YNi4Ir2Au6 [Ima2] by ML-DFT-r2SCAN => interband ε2 (5 eV) 6.81